* cubic C(100) on a K2PdCl4(001) substrate: ML-r²SCAN+rVV10 (remark: this method failed a lab check) work of separation W_sep 0.2 J m⁻²
* ZnSe(110) on an AlInP2(100) [zincblende (110)] substrate, fit 2: ML-r²SCAN+rVV10 (remark: this method failed a lab check) work of separation W_sep 1.6 J m⁻²
* Mg2Sn(110) on a SrTe(100) substrate: ML-r²SCAN+rVV10 (remark: this method failed a lab check) work of separation W_sep 0.5 J m⁻²
* YRh2(111) on a CrSBr(001) substrate: ML-r²SCAN+rVV10 (remark: this method failed a lab check) work of separation W_sep 1.4 J m⁻²
* NbGa3(001) on a CdZnTe2(100) [zincblende (110)] substrate: ML-r²SCAN+rVV10 (remark: this method failed a lab check) work of separation W_sep 1.1 J m⁻²
* I4/mmm BaO2(110) on F-43m BeSe(100): ML-r²SCAN+rVV10 (remark: this method failed a lab check) work of separation W_sep 1.1 J m⁻²
* MgTe(11-20) on a CdP2(100) substrate: ML-r²SCAN+rVV10 (remark: this method failed a lab check) work of separation W_sep 0.5 J m⁻²
* P63/mmc Nd(0001) on P-3m1 Ag2BaS2(0001): ML-r²SCAN+rVV10 (remark: this method failed a lab check) work of separation W_sep 2.2 J m⁻²